Surrogate-model predictions

film of CaMg2As2(0001) (P-3m1) on RbLaS2(0001) (R-3m); surrogate r²SCAN+rVV10; interface separation energy 0.28 J/m²
Pnma GdAlO3(110) on P63/mmc GaS(0001); surrogate r²SCAN+rVV10; interface separation energy 0.43 J/m²
film of CdBr2(0001) (P63mc) [4H polytype] on NdNbO4(22-1) (C2/c); surrogate r²SCAN+rVV10; interface separation energy 0.39 J/m²
interface between Hf(0001) and LiTaO3(10−10); surrogate r²SCAN+rVV10 (remark: this method failed a lab check: a work of adhesion's change between two substrates); work of interfacial separation per unit area 2.66 J/m²
film of As2Se3(010) (P21/c) on CuI(110) (F-43m); surrogate r²SCAN+rVV10; interface separation energy 0.33 J/m²
RuAl(110) on Sn-ended CaSnO3(010) (orthorhombic perovskite structure); surrogate r²SCAN+rVV10 (remark: this method failed a lab check: a work of adhesion's change between two substrates); work of interfacial separation per unit area 2.4 J/m²
film of Nb(110) (Im-3m) on TiW(100) (Fd-3m) [bcc (100)]; surrogate r²SCAN+rVV10; interface separation energy 4.03 J/m²
film of Ag5SbS4(110) (Cmc21) on RbLaS2(0001) (R-3m); surrogate r²SCAN+rVV10; interface separation energy 0.32 J/m²
Fm-3m HfN(100) on R-3m HgIn(01-12); surrogate r²SCAN+rVV10; interface separation energy 1.53 J/m²
film of TaRuSb(100) (F-43m) on Sr2ZnN2(001) (I4/mmm); surrogate r²SCAN+rVV10; interface separation energy 1.33 J/m²
R-3 Mo3Te4(10-11) on P6/mmm YB2(10-11); surrogate r²SCAN+rVV10; interface separation energy 1.67 J/m²
film of La2Zr2O7(110) (Fd-3m) on CuGaS2(110) (I-42d); surrogate r²SCAN+rVV10; interface separation energy 0.8 J/m²